Formula	Symmetry	Method	Vibrational contribution to the free energy at 600 K [meV/atom]
defect chalcopyrite HgAl2Te4	-	ML-r2SCAN+rVV10	-205
orthorhombic HgZn3Te4	Pmn21	ML-r2SCAN+rVV10	-223
monoclinic Pd2CdO4	C2/c	ML-r2SCAN+U	-58
HgMg3S4	P-43m	ML-r²SCAN	-126
cubic In4Al	P213	ML-r²SCAN	-253
tetragonal Ca2MgZn4Te5Se2	I-4	ML-r2SCAN+rVV10	-205
tetragonal AuGaS2	P42/m	ML-r2SCAN+rVV10	-160
monoclinic Ti3ZrO8	P2	ML-r²SCAN	-24
rhombohedral MgHgSeS	R3m	ML-r2SCAN+rVV10	-187
tetragonal MgRuBiO6	P42nm	ML-r²SCAN	-39
CsAl2I6F	P43	ML-r²SCAN	-248
tetragonal Cd2VO(PO4)2	I4cm	ML-r2SCAN+U	-31
orthorhombic P2Sb2S7	Imm2	ML-r2SCAN+rVV10	-131
monoclinic Tm2HfO5	P21/c	ML-r²SCAN	-66
BiAlTeO6	P312	ML-r²SCAN	-33
orthorhombic CrInMo4O9	I212121	ML-r2SCAN+U	-38